Learned estimates of DFT results for known or invented materials.

Formula & Symmetry & Theory & Result \\
\hline
DyAl5 & P6/mmm & ML-r2SCAN meta-GGA & lowest-energy plasmon 15 eV \\
GdSiRu9C2 & P3m1 & ML-r2SCAN meta-GGA & reflectivity for light of wavelength 450 nm 58 % \\